According to ML-r²SCAN, a (100)-oriented surface of RaPdO₃ (space group P2₁2₁2₁) has a predicted surface bandgap Eg of 0.98 eV.

According to ML-r²SCAN+rVV10, a (010)-oriented surface of Sr₂SnSe₄ (space group Ama2) has a predicted surface bandgap Eg of 2.31 eV.

At the ML-r²SCAN level, a (110)-oriented surface of LuSbO₄ (space group C2/c) shows a predicted surface bandgap Eg of 2.85 eV.

According to ML-r²SCAN, a (100)-oriented surface of Ag₄Bi₂O₅ (space group Pnna) has a predicted surface bandgap Eg of 1.74 eV.

At the ML-r²SCAN+U level, the (001) surface of CrTaO4 (space group C2/m) shows a predicted surface bandgap Eg of 2.15 eV.

According to ML-r²SCAN+U, a (021)-oriented surface of ScWO₄ (space group Cmmm) has a predicted surface bandgap Eg of 1.50 eV.

According to ML-r²SCAN, a (100)-oriented surface of NaNbOCl₄ (space group C2) has a predicted surface bandgap Eg of 2.73 eV.

At the ML-r²SCAN+rVV10 level, a (100)-oriented surface of Rb₂TeI₆ (space group P4/mnc) shows a predicted surface bandgap Eg of 1.65 eV.

At the ML-r²SCAN level, a (131)-oriented surface of Bi₂MgO₄ (space group C2/m) shows a predicted surface bandgap Eg of 2.50 eV.

At the ML-r²SCAN level, a (100)-oriented surface of ordered CuIn₀.₅Al₀.₅Se₂ (space group I-42m) shows a predicted surface bandgap Eg of 0.31 eV.

At the ML-r²SCAN level, the (10-11) surface of ZnAs2N4 (space group R-3) shows a predicted surface bandgap Eg of 0.83 eV.

At the ML-r²SCAN+rVV10 level, a (01-12)-oriented surface of SrSb₂Te₄ (space group R-3m) shows a predicted surface bandgap Eg of 0.63 eV.

At the ML-r²SCAN+rVV10 level, a (100)-oriented surface of TiN₂O₆F₂ (space group Cm) shows a predicted surface bandgap Eg of 3.22 eV.

According to ML-r²SCAN, a (101)-oriented surface of Ag₂PdCl₄ (space group P4/ncc) has a predicted surface bandgap Eg of 1.01 eV.

At the ML-r²SCAN level, a (011)-oriented surface of Sr₃Sb₂O₆ (space group P-1) shows a predicted surface bandgap Eg of 3.10 eV.

According to ML-r²SCAN+rVV10, a (10-12)-oriented surface of CaMg₂Sb₂ (space group P-3m1) has a predicted surface bandgap Eg of 1.17 eV.

At the ML-r²SCAN+U level, a (110)-oriented surface of Y₂NO₅ (space group C2/c) shows a predicted surface bandgap Eg of 1.70 eV.

At the ML-r²SCAN+U level, the (111) surface of Sr2CrTaO6 (space group Fm-3m) shows a predicted surface bandgap Eg of 1.65 eV.

At the ML-r²SCAN level, a (210)-oriented surface of SrSeO₄ (space group Pnma) shows a predicted surface bandgap Eg of 4.29 eV.

At the ML-r²SCAN level, the (001) surface of AlOF (space group P21/c) shows a predicted surface bandgap Eg of 4.91 eV.

According to ML-r²SCAN, a (10-10)-oriented surface of rosiaite-type PbSb₂O₆ has a predicted surface bandgap Eg of 2.45 eV.

According to ML-r²SCAN, a (001)-oriented surface of NaLi₂Y₃W₆O₂₄ (space group P2₁2₁2₁) has a predicted surface bandgap Eg of 3.85 eV.

At the ML-r²SCAN level, a (001)-oriented surface of Ca₂Mg₁₅TeSe₁₆ (space group Cc) shows a predicted surface bandgap Eg of 2.22 eV.

At the ML-r²SCAN+U level, the (01-12) surface of RhF3 (space group R-3c) shows a predicted surface bandgap Eg of 0.52 eV.